Learned estimates of DFT results

ML-r²SCAN+U gives monoclinic Na₂₀Be₃ZnO₁₆ (space group C2) a shear modulus of 27.6 GPa. ML-r²SCAN+rVV10 gives triclinic Ag₁₈Ce₅RuO₁₈ (space group P1) a shear modulus of 18.6 GPa. ML-DFT-r2SCAN gives rhombohedral Y₃Ni₇Zn₂ (space group R3̄m) a shear modulus of 57 GPa. ML-r²SCAN+rVV10 predicts that hexagonal Sr₆GaN₅ (space group P6₃/mcm) has a shear modulus of 30.8 GPa.